Note: every value here is a machine-learned estimate of the named method's result; none was calculated or measured. Some random noise has been added.

For a system consisting of one Ge atom in place of a host Zn atom next to one Li atom in an interstitial position in ZnS, the estimated HSE06 pairing energy (isolated neutral defects minus neutral pair, positive if bound) is about 1.28 eV.
Based on estimated HSE06, the defect-defect binding energy for an interstitial H atom paired with the Y_Si substitutional defect at nearest-neighbour distance in zircon, ZrSiO4 (remark: all defects neutral) is estimated at 5.7 eV.
With estimated HSE06, the binding energy (drop in energy from two distant neutral defects to one neutral pair) for the Li-on-Ga substitution and a single Na atom replacing Ga on neighbouring sites in zinc-blende GaAs is 0.8 eV.
The value we adopt for the estimated HSE06 binding energy (cost of moving the two defects far apart, all species neutral) of Pd at an interstitial site in the first coordination shell of an extra Ru atom between lattice sites in hafnon, HfSiO4 is about 1.1 eV.
Note that the estimated HSE06 complex binding energy (sum of the two neutral formation energies minus that of the neutral pair) for the Nb interstitial and a vacant O site on neighbouring sites in GeO2 (P3121) is 2.62 eV.
The table lists the estimated HSE06 pair binding energy for the nearest-neighbour configuration of the Sc interstitial and Bi at a site normally held by Cu in Cu2O (remark: all defects neutral) as 1.6 eV.
Estimated HSE06 predicts the defect-pair binding energy for the first-neighbour pair formed by an empty Ge lattice site and substitutional Zr on the Ge site in rutile GeO2 (remark: all defects neutral) to be 0.42 eV.
The complex binding energy (sum of the two neutral formation energies minus that of the neutral pair) that estimated HSE06 assigns to Zn on the Mo sublattice in the first coordination shell of Zn on the Mo sublattice in MoS2 (P63/mmc) is 0.5 eV.
The estimated HSE06 result for the pairing energy (isolated neutral defects minus neutral pair, positive if bound) of a complex of the Bi_W substitutional defect and an added F atom on top of the layer at nearest-neighbour separation in monolayer WS2 is about 1.6 eV.
The predicted defect-pair binding energy for substitutional Cr on the Sn site with a vacant O site as its nearest neighbour in SnO2 (remark: all defects neutral), using estimated HSE06, is about 2.07 eV.
Method: estimated HSE06; property: binding energy (neutral pair relative to its separate neutral parts, positive if bound); structure: interstitial Ru immediately neighbouring Hf at a site normally held by Ti in TiO2 (I41/amd); value: about 0.21 eV.
The estimated HSE06 functional places the pairwise binding energy for the nearest-neighbour configuration of interstitial Hf and an extra Na atom between lattice sites in CdTe (remark: all defects neutral) at 0.8 eV.
With the estimated HSE06 functional, the binding energy (neutral pair relative to its separate neutral parts, positive if bound) for a single F interstitial as a nearest neighbour of an interstitial Ni atom in In0.5Ga0.5As, with In and Ga in alternate (001) planes (the real alloy is mostly random) works out to about 1.0 eV.
The estimated HSE06 prediction for the complex binding energy (sum of the two neutral formation energies minus that of the neutral pair) of one N atom in an interstitial position and a single Ta interstitial side by side in MoS2 (P63/mmc) is 3.1 eV.
